Estimated by a model fitted to DFT

Hf(0001) (P6₃/mmc) on top of Sc₃InN(100) (Pm3̄m) | surrogate r2SCAN+rVV10 | work of interfacial separation 2.88 J m⁻²